Estimates from a network trained on simulations for possibly hypothetical materials (not simulated directly):

amorphous Bi51Fe23Al20Zr6 oxide by ML-r2SCAN with HSE06's shift (remark: a learned potential made the glass; this method failed a lab check) -> predicted Tauc gap energy ET 3.47 eV
a-Sr0.61Ti0.39O1.39 by ML-r2SCAN with HSE06's shift (remark: a learned potential made the glass; this method failed a lab check) -> predicted Tauc gap energy ET 4.76 eV
amorphous Si49B44Li7 oxide by ML-r2SCAN with HSE06's shift (remark: a learned potential made the glass; this method failed a lab check) -> predicted Tauc gap energy ET 7.93 eV
a-Si0.56Zr0.23Ge0.14Al0.07O1.965 by ML-r2SCAN with HSE06's shift (remark: a learned potential made the glass; this method failed a lab check) -> predicted Tauc gap energy ET 5.89 eV